{"formula": "EuCl4 homobilayer", "xc": "ML-r2SCAN+rVV10", "remark": "this method failed a lab check", "work of separation [J/m²]": 0.262}
{"formula": "Sc(10-10)–monolayer GaTe interface", "xc": "ML-r2SCAN+rVV10", "unrelaxed work of separation [J/m²]": 4.79}
{"formula": "La6PaTlCuS12", "sg": "C2/c", "case": "Pa and Tl on each other's sites, charge: 0", "xc": "ML-DFT (r2SCAN)", "energy to exchange two nearby atoms [eV]": 1.22}
{"formula": "amorphous Hf54Si25Mo21 oxide", "xc": "ML-r2SCAN+rVV10", "remark": "a learned potential made the glass", "formation energy [eV/atom]": -3.18}
{"formula": "C-terminated tungsten carbide-structured MoC(0001)–Ni(001) interface", "xc": "ML-r2SCAN+rVV10", "remark": "this method failed a lab check", "work of separation [J/m²]": 6.29}
{"formula": "PtTi2O6", "sg": "P2/m, no. 10", "case": "(001) slab", "xc": "ML-r2SCAN+rVV10", "surface energy [J/m2]": 1.27}
{"formula": "In0.4Si0.35Sn0.25O1.8 glass", "xc": "ML-r2SCAN with HSE06's shift", "remark": "a learned potential made the glass; this method failed a lab check", "estimated Tauc gap [eV]": 3.11}
{"formula": "Cu5GeTe3WSe5", "sg": "Cc", "case": "(11-2) surface", "xc": "ML-r2SCAN+rVV10", "surface energy [J/m2]": 0.48}
{"formula": "amorphous ZrO2–InHf interface", "xc": "ML-DFT (r2SCAN)", "remark": "a learned potential made the glass", "unrelaxed work of separation [J/m²]": 2.16}
{"formula": "SrSnSe2", "sg": "Fd-3m", "xc": "ML-hybrid DFT (HSE06)", "estimated band gap [eV]": 1.96}
{"formula": "amorphous ZrO2–Be3Ni interface", "xc": "ML-DFT (r2SCAN)", "remark": "a learned potential made the glass; this method failed a lab check", "effective work function [eV]": 3.74}
{"formula": "AlNO4", "sg": "Pbcn", "case": "(201) surface, from the bulk band edges", "xc": "ML-hybrid DFT (HSE06)", "ionization potential [eV]": 9.33}
{"formula": "amorphous HfO2–InFe interface", "xc": "ML-DFT (r2SCAN)", "remark": "a learned potential made the glass; this method failed a lab check", "effective work function [eV]": 4.02}
{"formula": "Ga12Ge13S36Se39 glass", "xc": "ML-r2SCAN+D3", "remark": "a learned potential made the glass", "formation energy [eV/atom]": -0.24}
{"formula": "Sc4N2S3", "sg": "Pnnm, no. 58", "xc": "ML-DFT (r2SCAN)", "formation energy [eV/atom]": -2.13}
{"formula": "Hf0.74Si0.26OxNy glass (N/(N+O) = 0.48)", "xc": "ML-r2SCAN with HSE06's shift", "remark": "a learned potential made the glass; this method failed a lab check", "estimated Tauc gap [eV]": 3.58}
{"formula": "Si0.97Mg0.03OxNy glass (N/(N+O) = 0.4)", "xc": "ML-DFT (r2SCAN)", "remark": "a learned potential made the glass", "static dielectric constant": 5.82}
{"formula": "GaRhS3", "sg": "Pnma, no. 62", "case": "V(S)", "xc": "ML-hybrid DFT (HSE06)", "remark": "further charges may be stable", "transition level above valence band (0/-1) [eV]": 1.71}
{"formula": "SnPS3 homobilayer", "xc": "ML-r2SCAN+rVV10", "remark": "this method failed a lab check", "work of separation [J/m²]": 0.241}
{"formula": "Y0.52Si0.33Ti0.07Hf0.08O1.74 glass", "xc": "ML-DFT (r2SCAN)", "remark": "a learned potential made the glass", "static dielectric constant": 13.8}
{"formula": "Sr2Hg2Te3Se", "sg": "C2, no. 5", "xc": "ML-r2SCAN and r2SCAN+rVV10", "electronic permittivity": 7.54}
{"formula": "GaP(100) covered by ZrGa2", "xc": "ML-DFT (r2SCAN)", "interface energy [J/m²]": 0.73}
{"formula": "CaMnS3", "sg": "Pnma, no. 62", "case": "(017) slab", "xc": "ML-r2SCAN+U", "ionization potential [eV]": 5.74}
{"formula": "GaSb0.9375As0.0625–GaSb0.75As0.25 heterointerface, pseudomorphic on GaSb(001)", "xc": "ML-HSE06 + spin-orbit coupling", "remark": "this method failed a lab check", "hole barrier from the first layer into the second [eV]": 0.02}